# Machine-learning estimates for known or invented materials (not first-principles results)

With ML-DFT (r2SCAN), we obtain for LiBaBeBC₂ (space group #51) a bulk modulus of 87 GPa.
Calculations on Zr₆PdGa (space group #200) with ML-DFT (r2SCAN) yield a bulk modulus of 111 GPa.